# Surrogate-model predictions for real and hypothetical materials

When amorphous titanium boron germanium oxynitride (B/(Ti+B+Ge) = 0.31, Ge/(Ti+B+Ge) = 0.16, N/(N+O) = 0.43) is calculated with ML-r2SCAN+rVV10 (remark: a learned potential made the glass), the Young's modulus is 122 GPa.